Read every value below as a machine-learned estimate of what the stated method would give, not as a calculation or measurement. Some random noise has been added.

The value we adopt for the ML-predicted HSE06 hybrid DFT pairing energy for neutral pair from neutral constituents (positive means attraction) of the fluorine–platinum complex (F_i–Pt_i) in sinoite (disilicon dinitride oxide) is 4.8 eV.
The ML-predicted HSE06 hybrid DFT result for the pairing energy (neutral defects, > 0 is attractive) of a P–B defect pair (P$_{In}$–B$_{i}$) in monoclinic InGaZnO$_4$ (#10, an ordered alloy) is 2.1 eV.
Applied to a C interstitial defect paired with a Sb-for-O substitution in A-La2O3, ML-predicted HSE06 hybrid DFT gives the complex binding energy (neutral defects, energy released on pairing) as 1.5 eV.
ML-predicted HSE06 hybrid DFT puts the binding energy (positive if they attract) (between neutral defects) for the Ag_{i}-Fe_{i} associate in wurtzite AlN at about 1.00 eV.
The ML-predicted HSE06 hybrid DFT value of the binding energy (drop in energy from two distant neutral defects to one neutral pair) for the first-neighbour pair formed by arsenic on the S sublattice and one niobium atom adsorbed on the sheet in monolayer molybdenum disulfide is 0.8 eV.
Density functional theory with ML-predicted HSE06 hybrid DFT puts the E_bind (neutral defects, isolated defects minus complex) for In on Zn's site next to Ni on Zn's site in wurtzite ZnO (P63mc) at 1.0 eV.
In the case of the Ag_Hf-Nb_i associate in monoclinic hafnium(IV) oxide (P2_1/c, #14), the binding energy Eb (positive = bound) for neutral defects from ML-predicted HSE06 hybrid DFT is 7.52 eV.
As for C at an interstitial site paired with an As-for-O substitution in monoclinic ZrO2, the pairing energy for neutral defects (positive if bound) with ML-predicted HSE06 hybrid DFT comes out at 0.5 eV.
Checked the ML-predicted HSE06 hybrid DFT pair binding energy (neutral pair from neutral constituents, > 0 is attractive) for a pair made of Cl substituting for N and Ni substituting for B (Cl_N–Ni_B) in hexagonal boron nitride and got 5.1 eV.
ML-predicted HSE06 hybrid DFT pairing energy (isolated defects minus complex) for neutral pair from neutral constituents for the titanium interstitial paired with the zinc interstitial in wurtzite AlN: 0.9 eV.
